Machine-learning estimates, not calculations

compound & theory & remark & W$_{sep}$ [J m⁻²] \\
\hline
monoclinic Co$_2$Al$_9$ (001) on a trigonal SrMg$_2$As$_2$ (10$\bar{1}$1) substrate & estimated r²SCAN+rVV10 & this method failed a lab check: work of separation & 1.23 \\
Pnma GdScO3(110) on Pnma LaInO3(110) & estimated r²SCAN+rVV10 & - & 3.52 \\
tetragonal zirconium trialuminide (001) on an orthorhombic Ru$_4$Si$_3$ (001) substrate & estimated r²SCAN+rVV10 & - & 3.68 \\
F-43m GaN(100) on Fm-3m SnTe(100) & estimated r²SCAN+rVV10 & - & 2.93 \\
orthorhombic platinum digermanide (110) on a β-NaN$_3$ (01$\bar{1}$2) substrate & estimated r²SCAN+rVV10 & this method failed a lab check: work of separation & 0.32 \\
P63/mmc TiSe(10-10) on Fm-3m LaSb(100) & estimated r²SCAN+rVV10 & - & 0.83 \\
Ce(111) on MgSiN2(100) (β-NaFeO2 structure) & estimated r²SCAN+rVV10 & this method failed its lab check & 2.26 \\
P-3m1 Ho2O2Se(01-11) on R3m KBrO3(11-20) & estimated r²SCAN+rVV10 & - & 0.71 \\
P213 ZrOS(110) on I-42d ZnGeAs2(110) & estimated r²SCAN+rVV10 & - & 1.14 \\
tetragonal CoGa$_3$ (111) on a CsCl-type TmTl (111) substrate & estimated r²SCAN+rVV10 & - & 2.46 \\
Fddd TiGe2(111) on Immm Li2PdO2(011) & estimated r²SCAN+rVV10 & this method failed a lab check: work of separation & 0.65 \\
tetragonal Mn$_2$Au (001) on a zinc-blende aluminum antimonide (110) substrate & estimated r²SCAN+rVV10 & this method failed a lab check: work of separation & 2.04 \\
cubic vanadium nitride (100) on an antiperovskite Na$_3$OCl (110) substrate & estimated r²SCAN+rVV10 & this method failed a lab check: work of separation & 0.63 \\
P6/mmm YCu5(11-21) on R-3 La4Ti3O12(0001) & estimated r²SCAN+rVV10 & this method failed a lab check: work of separation & 1.45 \\
hexagonal Zr$_5$Ge$_3$ (10$\bar{1}$0) on a L12 ScRh$_3$ (110) substrate & estimated r²SCAN+rVV10 & - & 4.85 \\
P-4m2 Ga2AsP(001) [zincblende (100)] on P42/nmc HfO2(001) & estimated r²SCAN+rVV10 & - & 0.56 \\